# Predictions of a model fitted to DFT for known or invented materials

When tetragonal LuMn$_2$Al$_3$Si$_{20}$N [P4/mmm] is calculated with ML-r²SCAN, the shear modulus is 75 GPa. We ran ML-HSE06+D3 on a neutral S vacancy in Ag2BiGaS4 [Pmn21] (S-rich) and found that its formation energy is 1.7 eV. We ran ML-r²SCAN on Co$_{58}$B$_{22}$Ta$_{12}$Fe$_8$ metallic glass (remark: a learned potential made the glass; the modulus is about 15% above a fully relaxed glass's) and found that its Young's modulus is 195 GPa. We ran an ML model of a dielectric-dependent hybrid + spin-orbit coupling on the LaLu$_{0.75}$Al$_{0.25}$O$_3$/Na$_{0.5}$K$_{0.5}$SbO$_3$ heterojunction, pseudomorphic on LaAlO$_3$(001) (remark: this method failed a lab check) and found that its hole barrier from the first layer into the second is 1.4 eV. When tetragonal Gd$_4$Sc$_4$SiGe$_5$ [I$\bar{4}$] is calculated with ML-HSE06, the estimated band gap is 0.0 eV. We ran ML-r²SCAN on the (010) surface of Nb2Al2GeSi [Cmcm] and found that its surface energy is 1.5 J/m2. When hexagonal MnAu$_3$ intermetallic [P6$_3$/mmc] is calculated with ML-r²SCAN, quasi-harmonic to first order, the mean linear thermal expansion at 300 K by r2SCAN is 17 10⁻⁶/K. We ran ML-r²SCAN on triclinic KRbSiSb$_2$O$_6$ [P$\bar{1}$] and found that its electronic permittivity by r2SCAN is 3.0. We ran ML-HSE06 + spin-orbit coupling on the AlSb$_{0.25}$As$_{0.75}$/Al$_{0.5625}$Ga$_{0.4375}$As$_{0.5625}$P$_{0.4375}$ heterojunction, pseudomorphic on InAs(001) (remark: this method failed a lab check) and found that its hole barrier from the first layer into the second is 0.0 eV. We ran ML-r²SCAN on hexagonal lutetium magnesium germanide (LuMgGe) [P6$_3$mc] and found that its plasma frequency is 3.5 eV. We ran ML-r²SCAN+rVV10 with HSE06 band edges on La$_2$Sn$_2$O$_7$(100) (Fd$\bar{3}$m) contacted by W(110) (Im$\bar{3}$m) (remark: this method failed a lab check) and found that its electron barrier is 0.6 eV. When orthorhombic Sc$_5$IrPt$_2$ intermetallic [Immm] is calculated with ML-r²SCAN, the formation energy is -1.0 eV/atom. When PdSn on top of SiGe(110) is calculated with ML-r²SCAN with HSE06 band edges (remark: this method failed a lab check), the electron barrier is 0.8 eV. When double-layer Bi$_3$IrSe$_8$ is calculated with ML-r²SCAN+rVV10 (remark: this method failed a lab check), the work of separation is 0.37 J/m². We ran ML-r²SCAN on W$_{64}$Zr$_{36}$ metallic glass (remark: a learned potential made the glass; the modulus is about 15% above a fully relaxed glass's) and found that its Young's modulus is 132 GPa. When the point defect Bi$_{\mathrm{Sr}}$ in tetragonal strontium calcium bismuth oxide (SrCa$_2$Bi$_6$O$_{12}$) [I4/m] is calculated with ML-DD-RSH-CAM (remark: further charges may be stable), the transition level above valence band (+1/0) is 3.4 eV.